ML estimates for materials that may not exist (not calculations):

ML-hybrid DFT (HSE06) run on CoRh2Bi2 [Ibam, #72] finished: predicted band gap = 0.0 eV
ML-r2SCAN+rVV10 run on amorphous Sb20As38S42 (remark: a learned potential made the glass) finished: mass density = 4.1 g/cm³
ML-r2SCAN+rVV10 run on TaSe2Br2 bilayer (remark: this method failed a lab check) finished: separation work = 0.23 J m⁻²
ML-r2SCAN+rVV10 run on Al(111) on KBr(110) (rock salt type) (remark: this method failed a lab check) finished: work of interfacial separation per unit area = 0.3 J m⁻²
ML-DFT (r2SCAN) run on RhNb2S4 [C2/m, #12], (100) slab finished: work function φ = 4.8 eV
an ML model of the study of adsorption in HSE06+D4 (starting from r2SCAN+rVV10's structures) run on MnSc [P4/mmm, #123], (101) slab finished: E_ads(S) from HSE06+D4 = -3.6 eV
ML-r2SCAN+rVV10 run on Mo(110) on HfSi(111) (FeB type) (remark: this method failed a lab check) finished: work of interfacial separation per unit area = 4.2 J m⁻²
ML-DFT (r2SCAN) run on ZnZrF6 (zinc hexafluorozirconate) [R-3, #148], evaluated at temperature T = 300 K finished: isotope-pure lattice thermal conductivity (LTC) = 2.4 W/m-K
ML-r2SCAN+rVV10 with HSE06 band edges run on SnO2(110) covered by RuSi(100), coincidence cell 2 finished: valence-band offset (RuSi minus SnO2) = 2.9 eV
ML-r2SCAN with hybrid band edges run on a-SrGeO3/SiGe3 (remark: a learned potential made the glass; this method failed a lab check) finished: conduction-band offset (SrGeO3 minus SiGe3) = 1.5 eV
ML-HSE06 + spin-orbit coupling run on GaAsP (P fraction 0.25)–InGaP (In fraction 0.4375) heterointerface on GaAs(001) (remark: this method failed a lab check) finished: conduction-band offset (In0.4375Ga0.5625P minus GaAs0.75P0.25) = 0.1 eV
ML-PBEsol+U run on MnPO3 [R-3c, #167] (remark: without LO-TO splitting) finished: ω_max(Γ) = 1093 1/cm